Estimated by a model fitted to DFT

estimated r2SCAN+rVV10 run on film of cubic thorium monoselenide (100) on cubic copper(110) finished: work of separation = 1.86 J/m²
estimated r2SCAN+rVV10 run on P63/mmc Ta4AlC3(0001) on P3221 CaIr2P2(0001) (remark: this method failed a lab check: work of separation) finished: work of separation = 3.68 J/m²
estimated r2SCAN+rVV10 run on film of orthorhombic zirconium monosilicide (010) on tetragonal MnGa(001) finished: work of separation = 3.2 J/m²
estimated r2SCAN+rVV10 run on film of cubic K2Pt(111) on monoclinic zirconium triselenide (001) finished: work of separation = 0.4 J/m²
estimated r2SCAN+rVV10 run on film of tetragonal CoGa3(100) on cubic SnF3(100) (remark: this method failed a lab check: work of separation) finished: work of separation = 0.75 J/m²
estimated r2SCAN+rVV10 run on film of hexagonal niobium disilicide (0001) on rhombohedral TlErS2(0001) (remark: this method failed a lab check: work of separation) finished: work of separation = 0.56 J/m²
estimated r2SCAN+rVV10 run on film of hexagonal Ba4Ta2O9(0001) on trigonal calcium magnesium nitride (0001) finished: work of separation = 0.31 J/m²
estimated r2SCAN+rVV10 run on P3221 SiO2(01-11) on F-43m CdS(110) finished: work of separation = 0.67 J/m²
estimated r2SCAN+rVV10 run on film of tetragonal Nb3Si2(110) on tetragonal indium(110) finished: work of separation = 2.71 J/m²
estimated r2SCAN+rVV10 run on film of orthorhombic Pd3B(001) on cubic magnesium scandium sulfide (110) (remark: this method failed a lab check: work of separation) finished: work of separation = 1.2 J/m²
estimated r2SCAN+rVV10 run on film of tetragonal BaCu2O2(100) on rhombohedral manganese titanate (01-12) finished: work of separation = 1.5 J/m²
estimated r2SCAN+rVV10 run on film of cubic cuprous oxide (111) on tetragonal barium calcium tungstate (101) finished: work of separation = 1.12 J/m²